## TaO2(OH) (P1)
ML-r²SCAN results
isotopically pure average lattice thermal conductivity at 300 K (r2SCAN, BTE): 7.1 W/(m K)

## FePt in contact with c-BN(001)
ML-r2SCAN with HSE06 band edges results
remark: this method failed a lab check
Ec − EF at the interface: 3.40 eV

## InMo4Ti5 (P4/mmm)
ML-r²SCAN results
Drude plasma frequency: 4.74 eV

## Nb2Se3 (P21/m)
ML-r2SCAN+D4 results
G-modulus: 43.6 GPa

## Dy11NiS16SbTe (P3m1)
ML-r2SCAN+D4 results
remark: 4f levels left out
estimated band gap Eg: 0.55 eV

## EuGdO8V2 (I-4m2)
ML-r²SCAN results
effective mass of a hole (m*h): 8.8 m_0

## (210)-oriented As4CdHgSi2 surface (P2221)
an ML model of the study of adsorption in HSE06 (starting from r2SCAN+rVV10's structures) results
Ead of S using HSE06: -0.38 eV

## Ba3S5Se2Zr2 (P42/mnm), temperature: 300
ML-r2SCAN+rVV10 results
isotopically pure average lattice thermal conductivity at 300 K (r2SCAN, BTE): 1.20 W/(m K)

## Ir(111) contact to ML SnS
ML-r2SCAN+rVV10 results
unrelaxed interfacial cleavage energy: 1.86 J/m^2

## MgAu in contact with Si(111), with As segregation
ML-r²SCAN results
interface energy: 0.67 J/m^2

## Ta (elemental tantalum) (Im-3m), dilute Ga dopant
ML-r²SCAN results
solution energy E_sol (elemental solute reference): -0.40 eV

## Dy2InSe (Cmcm)
ML-r²SCAN results
G-modulus: 40.9 GPa